Every entry in this file is a machine-learned estimate of what the listed functional would return, not a calculated or measured result. Some random noise has been added.

Going by ML-estimated r2SCAN, the work of separation (relaxed separated slabs minus the joined interface, per unit area, with the impurity on its preferred side) for Ni (111) in contact with RuO₂ (100) across an interface containing an amount of chlorine equivalent to 2/3 ML (remark: not checked against measurements) should be about 0.4 J m-2.
Modelling Cd (0001) bonded to baddeleyite-type ZrO₂ (111) with a sheet density of 9.4e14 oxygen atoms per cm² in between (remark: this method failed a lab check: a work of adhesion's change between two substrates) with ML-estimated r2SCAN+rVV10, one finds that the work of separation after relaxation is 0.94 J m-2.
In the case of Zn (0001) deposited over boron impurities at 9.2e14 cm⁻² on SrMoO₄ (001) (remark: not checked against measurements), the relaxed work of separation from ML-estimated r2SCAN is 0.3 J m-2.
Here the interfacial work of separation for the Fe (110)/NiGe (011) interface after the addition of 3.7 atoms/nm² of fluorine (remark: this method has passed no lab check, and failed one on pairs that react) is given by ML-estimated r2SCAN+rVV10 as 2.21 J m-2.
What does ML-estimated r2SCAN+rVV10 give for the work of separation of an interface holding 1.2e15 atoms/cm² of silicon between Ag (001) and CdF₂ (111) (remark: this method failed a lab check: a work of adhesion's change between two substrates)? 0.6 J m-2.
We consider Ni (111) on β-silicon nitride-type Si₃N₄ (0001) with 2/3 ML of phosphorus where the two meet (remark: not checked against measurements), for which the ML-estimated r2SCAN relaxed separation work (lower of the values for leaving the impurity on the film or on the substrate) is about 1.1 J m-2.
Using ML-estimated r2SCAN+rVV10, we find that the separation energy per unit area (after relaxation, impurity kept on the side that minimizes the energy) for a film of Sn (100) on LaGaO₃ (120) with sulfur at a dose of 1.3e15 cm^-2 at the interface (remark: this method failed a lab check: a work of adhesion's change between two substrates) is 0.4 J m-2.
For the Nb (110)-on-tetragonal zirconia-type HfO₂ (101) interface carrying phosphorus at an areal density of 7.4 nm^-2 (remark: not checked against measurements), the work of separation after relaxation expected from ML-estimated r2SCAN is 0.75 J m-2.
Within ML-estimated r2SCAN+rVV10, the relaxed adhesion energy (work per area to split the interface, minimized over which surface keeps the impurity) for an interface holding oxygen at a dose of 7.3e14 cm^-2 between Pb (001) and LiNbO₃ (11-20) (remark: this method failed a lab check: a work of adhesion's change between two substrates) comes to 0.69 J m-2.
In the ML-estimated r2SCAN+rVV10 description of the Cr (110)-on-β-silicon nitride-type Si₃N₄ (10-10) interface carrying 7.3e14 atoms/cm² of oxygen (remark: this method failed its lab check), the relaxed work of separation is 1.70 J m-2.
Note on TiAl (101) on Ta₂C (01-12) with 10.6 atoms of oxygen per square nanometre trapped beneath the film (remark: not checked against measurements): work of adhesion (energy per area to part the interface into relaxed surfaces, leaving the impurity where the energy is lower) with ML-estimated r2SCAN is 2.2 J m-2.
